Machine-learning estimates, not calculations

Task: estimate the ML-HSE06 result for Be replacing an Al atom paired with Te on the O site in alpha-Al2O3 (R-3c).
Answer: binding energy (positive if they attract) (Fermi level at mid-gap) 0.92 eV

Q: What does ML-HSE06 give for substitutional C on the O site immediately neighbouring Na substituting for Hf in polar orthorhombic HfO2 (Pca21)?
A: The binding energy (positive if they attract) (C_O(+6) + Na_Hf(-3) → C_O–Na_Hf(+3)) is 4.27 eV.

Q: What does ML-predicted HSE06 give for a complex of a Ge atom occupying a Zr site and interstitial Co in monoclinic ZrO2?
A: The binding energy of the -2 complex is 0.58 eV.

Q: What does ML-HSE06 give for C occupying one In site next to substitutional Li on the In site in bixbyite In2O3 (Ia-3)?
A: The binding energy (positive if they attract) (C_In(+1) + Li_In(+1) → C_In–Li_In(+2)) is 1.3 eV.